Estimated by a model fitted to DFT

4H-SiC, Ba_Si-Ga_Si complex
functional: ML-predicted HSE06
binding energy (positive if they attract) (Ba_Si(-1) + Ga_Si(-1) → Ba_Si–Ga_Si(-2)): -0.15 eV

ferroelectric orthorhombic HfO2, Te on O's site next to a vacancy of O
functional: ML-HSE06
complex binding energy for total charge +8: -0.98 eV